Q: What does ML-r²SCAN+rVV10 with HSE06 band edges give for the B1 LuN(100)/tetragonal Ca4As2O(001) heterointerface?
A: The valence band offset E_v(LuN) − E_v(Ca4As2O) is -0.18 eV.